The numbers that follow are not calculations or measurements: all are machine-learned estimates of what the specified method would give. Some random noise has been added.

Turning to oxygen at an interstitial site at the interface of amorphous Y2O3 on Si(001) (remark: an idealized interface; a learned potential made the glass), the estimated r2SCAN meta-GGA interfacial segregation energy amounts to about -1.5 eV.
Modelling one indium atom in place of a host Si atom at the interface of amorphous HfO2 on Si3Ge(001) (remark: an idealized interface; a learned potential made the glass) with estimated r2SCAN meta-GGA, one finds that the best-site segregation energy is about -0.3 eV.
When a substitutional gallium atom at the Si(001) face beneath a layer of amorphous TiO2 (remark: an idealized interface; a learned potential made the glass) is treated with estimated r2SCAN meta-GGA, the energy of segregation (dopant at the optimal interface site minus dopant in the semiconductor) is 0.0 eV.
In this work, the best-site segregation energy for niobium at an interstitial site in the interfacial region of YCu5/Si(110) (remark: an idealized interface) at the estimated r2SCAN meta-GGA level is -1.64 eV.
According to estimated HSE06 hybrid DFT, the E_b for neutral pair from neutral constituents (energy released on pairing) for the Sb_Zr–S_O center in zircon (ZrSiO4) equals 0.3 eV.
Q: What is the estimated r2SCAN meta-GGA segregation energy per dopant atom for the Cl_i defect at the interface between GdSi2 and Si(001) (remark: an idealized interface)? A: about -6.1 eV.
This section concerns arsenic substituting for Si at the buried interface of amorphous Y0.8Sr0.2O1.4-covered Si(001) (remark: an idealized interface; a learned potential made the glass), whose interface segregation energy in estimated r2SCAN meta-GGA is -0.5 eV.
The value we adopt for the estimated r2SCAN meta-GGA best-site segregation energy (interface minus semiconductor interior) of one phosphorus atom in place of a host Si atom where ScPt3 meets Si(111) (remark: an idealized interface) is -0.68 eV.
Checked the estimated r2SCAN meta-GGA separation energy per unit area (after relaxation, impurity kept on the side that minimizes the energy) for a film of Tl(0001) on W2C(111) with nitrogen impurities at 8.8e14 cm⁻² at the interface (remark: not checked against measurements) and got 0.73 J/m^2.
This section concerns the complex formed by a Mg-for-Hf substitution and a Co-for-Hf substitution in ferroelectric orthorhombic HfO2, whose pairing energy for neutral defects (positive means attraction) in estimated HSE06 hybrid DFT is 0.19 eV.
Q: What is the estimated HSE06 hybrid DFT Eb for neutral defects (positive if bound) for the Ni-Al pair (Ni_i–Al_i) in sinoite (Si2N2O)? A: 2.07 eV.
When scandium at an interstitial site placed at the amorphous In0.8Nb0.2O1.7-on-Si(001) interface (remark: an idealized interface; a learned potential made the glass) is treated with estimated r2SCAN meta-GGA, the segregation energy (final minus initial energy as the dopant leaves the semiconductor interior for the best interface site) is -4.6 eV.
The estimated r2SCAN+rVV10 functional places the impurity-modified work of separation for Cu(001) on Mo2C(111) with fluorine at a dose of 6.1e14 cm^-2 trapped beneath the film (remark: this method has passed no lab check, and failed one on pairs that react) at about 1.2 J/m^2.
We consider interstitial tungsten attached to a dopant-vacancy complex of composition SV in diamond cubic Si (Fd-3m, #227), for which the estimated HSE06 hybrid DFT interstitial binding energy (relative to the existing neutral cluster and a distant neutral interstitial, positive if bound) is 2.8 eV.
Density functional theory with estimated r2SCAN meta-GGA puts the segregation energy per atom (most stable interface position minus a position inside the semiconductor) for an extra hafnium atom between lattice sites where NbGe2 meets Si(001) (remark: an idealized interface) at -2.8 eV.
Modelling RuO2 on Si(001) with an interstitial scandium atom at the interface (remark: an idealized interface) with estimated r2SCAN meta-GGA, one finds that the segregation energy (negative when the best interface site is more stable than a site inside the semiconductor) is -4.25 eV.
